Q: What does ML-r2SCAN+rVV10 on a learned potential's paths give for Br vacancy migration in potassium platinum bromide K2PtBr4 [P4/mmm, No. 123] (ion charge: -1, path: the easiest)?
A: The diffusion energy barrier is 0.53 eV.

Q: What does ML-HSE06 with spin–orbit coupling give for the In0.6875Ga0.3125As0.125P0.875/In0.4375Al0.3125Ga0.25P heterojunction, pseudomorphic on InP(001) (remark: this method failed a lab check)?
A: The valence band offset Ev(In0.6875Ga0.3125As0.125P0.875) − Ev(In0.4375Al0.3125Ga0.25P) is 0.11 eV.

Task: estimate the ML model of a dielectric-dependent hybrid with spin–orbit coupling result for the β-Ga0.75Al1.25O3/β-In0.25Al0.75GaO3 heterojunction, pseudomorphic on β-Ga2O3(001) (remark: this method failed a lab check).
Answer: conduction band offset Ec(β-Al0.75In0.25GaO3) − Ec(β-Al1.25Ga0.75O3) -0.66 eV

Q: What does ML-r2SCAN give for the (110) surface of KTh2O2 [I4/mmm]?
A: The surface energy is 0.48 J/m^2.

Q: What does ML-r2SCAN+U+rVV10 give for the (010) face of chromium titanium vanadium oxide CrTi2V2O8 [Pc, No. 7]?
A: The IP is 4.98 eV.

Q: What does ML-r2SCAN give for Mg and Zn on each other's sites in Mg15ZnO16 [P4/mmm] (charge: 0)?
A: The formation energy of a close antisite pair is -0.12 eV.

Q: What does ML-r2SCAN give for NbBa2SiNO5 [Immm, No. 71] (remark: without LO-TO splitting)?
A: The highest Γ-point phonon frequency is 986 cm-1.

Q: What does ML-r2SCAN give for Sr4MnPd3 [Cmmm]?
A: The bulk modulus is 36.9 GPa.